{"compound": "amorphous SiO2/HfO2 with an oxide layer of Ta", "method": "ML-DFT-r2SCAN", "remark": "a learned potential made the glass; this method failed a lab check; the HfO2 is largely crystalline", "threshold voltage shift ΔVth [V]": -0.220}
{"compound": "amorphous SiO₂–HfO₂ dielectric stack incorporating a layer of Yb–Zr–O with cation fractions of 50% Yb and 50% Zr", "method": "ML-DFT-r2SCAN", "remark": "a learned potential made the glass; this method failed a lab check; the HfO2 is largely crystalline", "threshold voltage shift ΔVth [V]": -0.148}
{"compound": "amorphous SiO₂–HfO₂ dielectric stack incorporating a layer of Ta–Rb–O with cation fractions of 75% Ta and 25% Rb", "method": "ML-DFT-r2SCAN", "remark": "a learned potential made the glass; this method failed a lab check; the HfO2 is largely crystalline", "threshold voltage shift ΔVth [V]": -0.809}
{"compound": "amorphous SiO₂/HfO₂ gate stack with 3.6×10¹⁴ cations/cm² in its TaO_x dipole layer", "method": "ML-DFT-r2SCAN", "remark": "a learned potential made the glass; this method failed a lab check; the HfO2 is largely crystalline", "threshold voltage shift ΔVth [V]": -0.220}
{"compound": "amorphous SiO₂–HfO₂ dielectric stack incorporating a layer of La–Ag–O with cation fractions of 75% La and 25% Ag", "method": "ML-DFT-r2SCAN", "remark": "a learned potential made the glass; this method failed a lab check; the HfO2 is largely crystalline", "threshold voltage shift ΔVth [V]": -0.815}
{"compound": "amorphous SiO2/HfO2 with an oxide layer of 50% W and 50% Sr", "method": "ML-DFT-r2SCAN", "remark": "a learned potential made the glass; this method failed a lab check; the HfO2 is largely crystalline", "threshold voltage shift ΔVth [V]": -0.669}
{"compound": "amorphous SiO₂–HfO₂ dielectric stack incorporating a layer of Sn–P–O with cation fractions of 75% Sn and 25% P", "method": "ML-DFT-r2SCAN", "remark": "a learned potential made the glass; this method failed a lab check; the HfO2 is largely crystalline", "threshold voltage shift ΔVth [V]": -0.159}
{"compound": "amorphous SiO₂–HfO₂ dielectric stack incorporating a layer of Ti–Zr–O with cation fractions of 75% Ti and 25% Zr", "method": "ML-DFT-r2SCAN", "remark": "a learned potential made the glass; this method failed a lab check; the HfO2 is largely crystalline", "threshold voltage shift ΔVth [V]": -0.066}
{"compound": "amorphous SiO2/HfO2 with an oxide layer of 50% Ce and 50% Sc, at 10.9×10¹⁴ cations/cm²", "method": "ML-DFT-r2SCAN", "remark": "a learned potential made the glass; this method failed a lab check; the HfO2 is largely crystalline", "threshold voltage shift ΔVth [V]": -0.382}
{"compound": "amorphous SiO₂–HfO₂ dielectric stack incorporating a layer of Ba–Ho–O with cation fractions of 75% Ba and 25% Ho", "method": "ML-DFT-r2SCAN", "remark": "a learned potential made the glass; this method failed a lab check; the HfO2 is largely crystalline", "threshold voltage shift ΔVth [V]": -1.149}
{"compound": "amorphous SiO2/HfO2 with an oxide layer of 50% Dy and 50% Zr", "method": "ML-DFT-r2SCAN", "remark": "a learned potential made the glass; this method failed a lab check; the HfO2 is largely crystalline", "threshold voltage shift ΔVth [V]": -0.233}
{"compound": "amorphous SiO₂–HfO₂ dielectric stack incorporating a layer of Ag–Lu–O with cation fractions of 75% Ag and 25% Lu", "method": "ML-DFT-r2SCAN", "remark": "a learned potential made the glass; this method failed a lab check; the HfO2 is largely crystalline", "threshold voltage shift ΔVth [V]": -0.870}